Estimated by a model fitted to DFT

Crystal  System  Functional  Binding energy (positive if they attract) (between neutral defects) [eV]
4H-SiC  F_C-In_Si complex  estimated HSE06  4.26